Within ML-DFT-r2SCAN, the (01-15) surface of Sr3ZnPtO6 (space group R-3c) is found to have an ionization energy of 3.95 eV.